- Sn(101) (I4_1/amd) on an AuSn4(010) (Ccce) substrate: ML-r²SCAN+rVV10 contact potential V_c -0.06 eV
- Ca2V3Zn3MoPd [Imm2]: ML-r2SCAN meta-GGA interband part of Im ε(ω) at a photon energy of 2 eV 23.3
- YPdBiGe2 [I-4m2]: ML-r2SCAN meta-GGA elastic stiffness C13 68 GPa
- MgV2InRh2 [I4mm]: ML-r2SCAN meta-GGA interband part of Im ε(ω) at a photon energy of 5 eV 8.49
- TiV2Tc3 [Cmmm]: ML-r2SCAN meta-GGA hyperbolic spectral bandwidth Δ(ħω) 0.000 eV
- RaCaMgP2 [Cmc2_1]: ML-r²SCAN+rVV10 predicted minimum direct energy gap 1.35 eV
- AgTl2SbS4 [I-4]: ML-r²SCAN+rVV10 m_h (∥ ab) 0.89 m0
- Cr3C2(001) (Pnma) on a RuS2(100) (Pa-3) substrate: ML-r²SCAN+rVV10 shortest nearest-neighbor distance across the interface 2.17 Å
- Li2CdInAg3Se5 [Pm]: ML-r²SCAN+rVV10 and r²SCAN m*_pol (electron) 0.136 m0
- Sr3V4As6N2O31 [C2/m]: ML-HSE06 hybrid DFT clamped-ion polarisability 54.8 Å³ per formula unit
- Ca2Zr8Sn2N7 [P-6c2]: ML-r2SCAN meta-GGA solar absorptance at zero transmittance 44.6 %
- SrH4Sn [F-43m]: ML-r²SCAN shifted to the HSE06 gap ideal solar cell efficiency for a 0.5 μm thick absorber with direct absorption only 10.5 %
- CaScCo4Pd [P4/mmm]: ML-r2SCAN meta-GGA interband part of Im ε(ω) at a photon energy of 1 eV 37.6
- Ba7SrPt3 [Cm]: ML-r²SCAN+rVV10 minimum Drude plasma frequency over polarization directions 1.64 eV
- CrB2 [P63/mmc]: ML-r2SCAN meta-GGA absolute spin polarisation at the Fermi level 0.9 %
- W5Bi [R32]: ML-r2SCAN meta-GGA R at λ = 550 nm 55.1 %